Machine-learning estimates, not calculations

- Im-3m Ta(100) on P21/c Ag2SiS3(001): estimated r²SCAN+rVV10 (remark: this method failed a lab check: work of separation) separation work 2.9 J m-2
- yttrium niobate (010)/BaB₂Se₆(001): estimated r²SCAN+rVV10 separation work 0.32 J m-2
- tantalum ditelluride (201̄)/lanthanum oxysulfide (0001): estimated r²SCAN+rVV10 (remark: this method failed a lab check: work of separation) separation work 0.43 J m-2
- LiPd(101̄0)/ruthenium(101̄1): estimated r²SCAN+rVV10 separation work 3.79 J m-2
- R-3 Mo3Te4(10-11) on R-3m Sb2Te2Se(0001): estimated r²SCAN+rVV10 (remark: this method failed a lab check: work of separation) separation work 0.28 J m-2
- dinickel silicide (100)/LaSb₅O₁₂(101̄4): estimated r²SCAN+rVV10 (remark: this method failed a lab check: work of separation) separation work 1.8 J m-2
- Cmcm Zr3AlN(001) on Pnma PbCl2(001): estimated r²SCAN+rVV10 (remark: this method failed a lab check: work of separation) separation work 1.61 J m-2
- Pb(111) on HfC(001) (rock salt structure): estimated r²SCAN+rVV10 (remark: this method has passed no lab check, and failed one on pairs that react) ideal work of separation (W_sep) 1.42 J m-2
- lanthanum monosulfide (100)/Sc₅Si₃(0001): estimated r²SCAN+rVV10 separation work 1.48 J m-2
- YbHg(110)/tetragonal germanium dioxide (110): estimated r²SCAN+rVV10 (remark: this method failed a lab check: work of separation) separation work 2.47 J m-2
- vanadium diboride (101̄2)/copper dialuminide (101): estimated r²SCAN+rVV10 separation work 3.2 J m-2
- Fm-3m HfN(100) on Fm-3m ScSb(100): estimated r²SCAN+rVV10 separation work 1.32 J m-2